Properties predicted by machine learning for known or invented materials (not first-principles results):

Rb2BeGeCl6 in R3m was studied in ML-r2SCAN+rVV10 shifted to the HSE06 gap, where its theoretical maximum power conversion efficiency of a 0.5 μm thick solar cell from direct absorption equals 0.0 %.
Ga₂ScYCa₄Te₁₀ in R3m was studied in ML-r2SCAN+rVV10, where its electron effective mass me* along the c direction equals 0.36 m_e.
TiY₅C₆ in C2/m was studied in ML-DFT (r2SCAN), where its Poisson's ratio equals 0.247.
Ca2Mn3CoSb4 in P-4m2 was studied in ML-DFT (r2SCAN), where its ε2 at 0.5 eV excluding the intraband (Drude) term equals 12.1.
SrSiTeO₆ in P312 (calculated at 300 K) was studied in ML-DFT (r2SCAN), where its phonon thermal conductivity parallel to c equals 6.0 W m⁻¹ K⁻¹.
AgSiF₇ in Pnma was studied in ML-hybrid DFT (HSE06), where its below-bandgap Fresnel reflectance equals 0.0540.
Al₃NiCa₃Si₂ in P6̄2m was studied in ML-DFT (r2SCAN), where its ε2 at 633 nm equals 24.6.
K2HgTeS in P3m1 was studied in ML-r2SCAN+rVV10, where its Debye temperature from the mean phonon frequency equals 214 K.
Within ML-DFT (r2SCAN), In₆Ti₆Ca in P6/mmm is found to have a bandwidth of hyperbolic dispersion of 0.000 eV.
Within ML-DFT (r2SCAN), Y2Ni4RuGa3 in P-4m2 is found to have a density of states at the Fermi energy of 0.631 per eV per atom.
Within ML-r2SCAN+rVV10, CrBaLiTe₃ in P6₁ is found to have a valence-band density-of-states effective mass of 0.77 m_e.
Ba2Nd(BO3)2Br in P21/m was studied in ML-DFT (r2SCAN), where its elastic anisotropy index Aᵁ equals 1.14.
Hg₃Nb₂SO₄F₁₀ in Fdd2 was studied in ML-hybrid DFT (HSE06), where its estimated direct band gap with SOC equals 3.41 eV.
SnCdBi₂O₆ in Pbcn (calculated at 300 K) was studied in ML-DFT (r2SCAN), where its phonon thermal conductivity parallel to c equals 1.42 W m⁻¹ K⁻¹.
Within ML-DFT (r2SCAN), ZnNi₄La₂As₃ in P4̄m2 is found to have a longitudinal speed of sound of 4.98 km s⁻¹.
Hg₂SI₂ in Ibam was studied in ML-r2SCAN+rVV10 and r2SCAN, where its electron polaron binding energy equals 19 meV.